Machine-learning estimates, not calculations

[surrogate HSE] monoclinic ZrO2 in P21/c, P on O's site next to Te on O's site: pair binding energy for EF at midgap (isolated defects minus complex) = 1.45 eV
[surrogate HSE] alpha-aluminum oxide in R-3c, #167, substitutional Be on the Al site neighboring substitutional C on the Al site: pair binding energy for Be_Al (q = -1) + C_Al (q = 0) ⇌ (Be_Al–C_Al) (q = -1) (isolated defects minus complex) = 0.51 eV
[estimated HSE] rutile germania in P4_2/mnm, #136, substitutional B on the Ge site neighboring Li in an interstitial position (remark: shallow levels aren't counted): ε(0/1+) − Ev = 0.26 eV
[ML-predicted HSE] m-hafnia, substitutional As on the Hf site neighboring Li in an interstitial position (remark: shallow levels aren't counted): Ec − ε(0/2+) = 2.66 eV
[estimated HSE] HZO in Pc, #7, substitutional N on the O site neighboring substitutional Zn on the Zr site, ordered alloy phase (remark: shallow levels aren't counted): ε(3+/5+) − Ev = 0.91 eV
[ML-HSE] monoclinic gallium(III) oxide, substitutional P on the O site neighboring substitutional Se on the O site: pair binding energy for EF at midgap (isolated defects minus complex) = 0.78 eV
[surrogate HSE] c-silicon, Cu in an interstitial position neighboring O in an interstitial position: pair binding energy for Cu_i (q = +1) + O_i (q = 0) ⇌ (Cu_i–O_i) (q = +1) (isolated defects minus complex) = 0.28 eV
[ML-HSE] 3C-SiC in F-43m, P on C's site next to a vacancy of C (remark: shallow levels aren't counted): ε(0/1+) − Ev = 2.09 eV
[ML-estimated HSE] h-boron nitride in P6_3/mmc, #194, substitutional C on the B site neighboring Ni in an interstitial position: pair binding energy for neutral pair from neutral constituents (isolated defects minus complex) = 1.02 eV
[ML-predicted HSE] bixbyite indium(III) oxide in Ia-3, #206, substitutional W on the In site neighboring substitutional Y on the In site: pair binding energy for neutral pair from neutral constituents (isolated defects minus complex) = 0.1 eV
[ML-HSE] alpha-quartz SiO2 in P3221, As on O's site next to N on O's site: pair binding energy for As_O (q = +2) + N_O (q = +1) ⇌ (As_O–N_O) (q = +3) (isolated defects minus complex) = 2.23 eV
[estimated HSE] wurtzite aluminum nitride in P6_3mc, #186, substitutional Si on the N site neighboring substitutional Zn on the Al site (remark: shallow levels aren't counted): ε(3+/4+) − Ev = 0.91 eV
[ML-estimated HSE] wurtzite gallium(III) nitride, substitutional Y on the Ga site neighboring a N vacancy: pair binding energy for EF at the CBM (isolated defects minus complex) = 0.94 eV
[surrogate HSE] rhombohedral LAO, Mn_i diffusion, q=+3: migration barrier = 1.49 eV